Compound & Space group & Functional & Imaginary part of the dielectric constant at a wavelength of 633 nm \\
\hline
Ca2PdPtPb & Pmmm & ML-r²SCAN & 12.8 \\
PrY2PdAl3Si2 & Amm2 & ML-r²SCAN & 23.4 \\
Bi2Al2Ag3 & C2/m & ML-r²SCAN & 25.3 \\
Bi2SnSe & R-3m & ML-r²SCAN+rVV10 & 28.9 \\
Ta3Bi2Se6 & P-6m2 & ML-r²SCAN+rVV10 & 9.7 \\
AuInMg4 & C2/m & ML-r²SCAN & 21.9 \\
SnAu6CuLa2 & Fddd & ML-r²SCAN & 14.5 \\
Pd4Ni2Fe9Sr9 & Cmcm & ML-r²SCAN & 14.0 \\
NiRh2Pd2 & P-3m1 & ML-r²SCAN & 24.4 \\
RuSrSb & P4/nmm & ML-r²SCAN & 13.9 \\
ZnYS2 & Amm2 & ML-r²SCAN+rVV10 & 3.4 \\
Al3ZnSr4 & Imm2 & ML-r²SCAN & 11.5 \\
Ag6ZnSrBa6 & P2/m & ML-r²SCAN & 7.3 \\
ScLuAs2 & Fmmm & ML-r²SCAN & 13.9 \\
Sn2MgCuS4 & P2/m & ML-r²SCAN+rVV10 & 5.8 \\
Rh2Ru3Ni3 & P-3m1 & ML-r²SCAN & 37.6 \\
Mn3WPd2 & P4/mmm & ML-r²SCAN & 27.0 \\
Al2CuHf6 & P-62m & ML-r²SCAN & 22.2 \\
Cu6Sc3SiS17 & P-6 & ML-r²SCAN & 3.6 \\
Ga3In2Mg5Li2 & P-4m2 & ML-r²SCAN & 32.2 \\
Ga2CuNi4Y & R-3m & ML-r²SCAN & 16.6 \\
Ta3Nb2Rh & P4/mmm & ML-r²SCAN & 23.1 \\
Ca4AuCu3 & Pmm2 & ML-r²SCAN & 10.0 \\
Bi2Li2Ba & P2_1/m & ML-r²SCAN+rVV10 & 7.1 \\